{"compound": "LiSc(BI4)4", "space_group": "Ccc2", "method": "ML-r2SCAN shifted to the HSE06 gap", "optical birefringence (λ → ∞)": 0.031}
{"compound": "triclinic Ca₄Ti₃ZrSi₄O₂₀", "space_group": "P1̄", "method": "ML-r2SCAN shifted to the HSE06 gap", "optical birefringence (λ → ∞)": 0.128}
{"compound": "monoclinic WB₂O₆", "space_group": "C2", "method": "ML-r2SCAN shifted to the HSE06 gap", "optical birefringence (λ → ∞)": 0.138}
{"compound": "triclinic NaTa₂(P₃O₁₀)(PO₄)₂", "space_group": "P1̄", "method": "ML-r2SCAN shifted to the HSE06 gap", "optical birefringence (λ → ∞)": 0.031}